Surrogate-model predictions

We ran ML-HSE06 on an interstitial Co atom with a single Cu interstitial as its nearest neighbour in α-Al2O3 (remark: shallow levels aren't counted) and found that its ε(+2/+1) − E_V is 6.12 eV.